A fitted model's guesses for possibly hypothetical materials (not simulated directly)

| Compound | Symmetry | Case | Functional | Result |
|---|---|---|---|---|
| Ba3Pd4P4 | Pmmm | (112) surface | ML-r²SCAN | r²SCAN ΔE_ads(S) -1.56 eV |
| MoErN2(101) slab | Pnma, No. 62 | - | an ML model of the study of adsorption in HSE06+D4 (starting from r2SCAN+rVV10's structures) | adsorption energy of sulfur from HSE06 with the D4 dispersion correction -2.68 eV |
| VZr7N8(100) slab | Fm-3m, No. 225 | - | ML-RPBE | DFT-RPBE adsorption energy E_ads of H -0.20 eV |
| VCeSe3(023) slab | Cmcm, No. 63 | - | ML-RPBE | DFT-RPBE adsorption energy E_ads of C 3.79 eV |
| Lu7Te | Cmcm | (001) surface | ML-RPBE | RPBE-calculated adsorption energy E_ads for OOH 1.47 eV |
| CaPt3Ge | P4mm | (001) surface | an ML model of the study of adsorption in HSE06+D4 (starting from r2SCAN's structures) | adsorption energy of nitrogen from HSE06 with the D4 dispersion correction 0.45 eV |
| Mo4Co3Ta2P7(10-10) slab | P63mc, No. 186 | - | ML-RPBE | DFT-RPBE adsorption energy E_ads of N -0.78 eV |
| In6Pt4Y(102) slab | I-42m, No. 121 | - | ML-r²SCAN | r²SCAN ΔE_ads(O) -1.02 eV |
| Ac2CeNa3Se6(201) slab | C2/m, No. 12 | - | an ML model of the study of adsorption in HSE06+D4 (starting from r2SCAN+rVV10's structures) | adsorption energy of hydrogen from HSE06 with the D4 dispersion correction 0.27 eV |
| InAg3(001) slab | Pmmn, No. 59 | - | ML-r²SCAN | r²SCAN ΔE_ads(H) 0.16 eV |
| Ni40V2Mn3Zr15(11-23) slab | R3m, No. 160 | - | ML-RPBE | DFT-RPBE adsorption energy E_ads of H -0.75 eV |
| ScTaO4 | P2/c | (10-1) surface | an ML model of the study of adsorption in HSE06+D4 (starting from r2SCAN's structures) | NH3 adsorption energy (HSE06+D4) -1.25 eV |
| VAu5O4(011) slab | P-1, No. 2 | - | ML-r²SCAN | r²SCAN ΔE_ads(F) 0.16 eV |
| Ba3Co2Cu | Pnma | (001) surface | an ML model of the study of adsorption in HSE06+D4 (starting from r2SCAN's structures) | HCOO adsorption energy (HSE06+D4) -3.27 eV |
| B3W2(101) slab | Fdd2, No. 43 | - | ML-BEEF-vdW, on RPBE's structures | energy of adsorption E_ad of nitrogen at the BEEF-vdW level -1.17 eV |
| Au21IrGe8Te6(001) slab | Cm, No. 8 | - | ML-BEEF-vdW, on RPBE's structures | energy of adsorption E_ad of sulfur at the BEEF-vdW level 0.14 eV |
| Fe11TiDy(011) slab | Imm2, No. 44 | - | ML-RPBE | DFT-RPBE adsorption energy E_ads of O -1.64 eV |
| Sn3Np(100) slab | Pm-3m, No. 221 | - | ML-r²SCAN | H2O adsorption energy (r2SCAN) -0.66 eV |
| NaAlO2 | Pbca | (100) surface | an ML model of the study of adsorption in HSE06 (starting from r2SCAN's structures) | E_ad of O using HSE06 1.87 eV |
| Rh6Sn7Ag42Al(100) slab | Cmc21, No. 36 | - | ML-RPBE | DFT-RPBE adsorption energy E_ads of S -0.63 eV |
| Al3GaPd4(110) slab | Im-3m, No. 229 | - | ML-RPBE | RPBE-calculated adsorption energy E_ads for CH3 1.02 eV |
| BaPdCu | Imma | (031) surface | ML-r²SCAN | r²SCAN ΔE_ads(O) -1.32 eV |
| La2Cu3 | Cmce | (010) surface | ML-r²SCAN | OH adsorption energy (r2SCAN) -2.30 eV |
| Cu15Ge4(100) slab | P1, No. 1 | - | ML-r²SCAN | r²SCAN ΔE_ads(H) -0.34 eV |
| IrCu | P4/nmm | (001) surface | ML-RPBE | RPBE-calculated adsorption energy E_ads for CO -0.77 eV |
| RuY3Sb4(30-31) slab | P63/mmc, No. 194 | - | ML-RPBE | DFT-RPBE adsorption energy E_ads of O -1.17 eV |
| CaZn2N2 | P-3m1 | (0001) surface | ML-RPBE | DFT-RPBE adsorption energy E_ads of H 0.10 eV |
| ZnCuCa2(10-14) slab | R3m, No. 160 | - | ML-r²SCAN | OH adsorption energy (r2SCAN) -2.20 eV |
| Cr6Ti7(40-1) slab | C2/m, No. 12 | - | an ML model of the study of adsorption in HSE06+D4 (starting from r2SCAN's structures) | CH3 adsorption energy (HSE06+D4) -0.64 eV |
| Au4CaBa5(10-1) slab | C2/m, No. 12 | - | ML-RPBE | RPBE-calculated adsorption energy E_ads for OH -1.85 eV |
| TbYO4(210) slab | Pnma, No. 62 | - | an ML model of the study of adsorption in HSE06 (starting from r2SCAN's structures) | E_ad of H using HSE06 0.14 eV |
| Mo3GaSi5 | Pnma | (001) surface | ML-r²SCAN | r²SCAN ΔE_ads(H) -0.41 eV |